Machine-learning estimates for materials that may not exist (not first-principles results)

Task: estimate the ML-r2SCAN result for Mo$_3$NbTa [P2/m, #10].
Answer: permittivity at 633 nm (ε2) 26

Task: estimate the ML-r2SCAN result for Ga$_4$Ni$_3$MgCa$_2$ [P$\bar{4}$m2, #115].
Answer: permittivity at 633 nm (ε2) 12